Approximate values: calculated results with some random noise added.

Within approximate HSE06, the metastable trap depth Ec − Et (+5/+4) for the (Mg(Zr)–N(O)) defect complex in baddeleyite (ZrO2) (remark: Mg_Zr–N_O(+5) has rearranged away from the named sites; Mg_Zr–N_O(+5) may not be converged) comes to 3.44 eV.
If approximate HSE06 is used for the (C(O)–V(O)) defect complex in ferroelectric orthorhombic HfO2, the resulting metastable trap depth Ec − Et (+2/+1) is about 3.0 eV.
For the (Sn(Hf)–H(i)) defect complex in m-HfO2, the metastable trap depth Ec − Et (-2/-3) at the approximate HSE06 level of theory is 1.41 eV.
Approximate HSE06 puts the metastable trap depth Ec − Et (-1/-2) for the (F(O)–Zn(Al)) defect complex in α-Al2O3 at about 1.62 eV.
If approximate HSE06 is used for Si on Hf's site next to a vacancy of O in monoclinic HfO2 (P21/c), the resulting metastable trap depth Ec − Et (-2/-3) is 0.42 eV.
Q: What is the approximate HSE06 metastable trap depth Ec − Et (+1/0) for the (Cl(O)–Si(Zr)) defect complex in monoclinic ZrO2? A: about -0.27 eV.
At the approximate HSE06 level, the metastable trap depth Ec − Et (+1/0) for V(O) in low quartz (SiO2) is about 6.09 eV.
Approximate HSE06 predicts the metastable trap depth Ec − Et (+2/+1) for the (F(N)–S(N)) defect complex in wurtzite GaN (P63mc, No. 186) to be about 1.38 eV.
Our approximate HSE06 estimate of the metastable trap depth Ec − Et (-3/-4) for the (Si(Sc)–V(Sc)) defect complex in cubic Sc2O3 (Ia-3, No. 206) is about 0.18 eV.
The approximate HSE06 metastable trap depth Ec − Et (+1/0) for O on N's site next to S on N's site in BN (F-43m) is 1.0 eV.
When the (F(O)–F(O)) defect complex in rock-salt MgO is treated with approximate HSE06, the metastable trap depth Ec − Et (+2/+1) is about 0.36 eV.
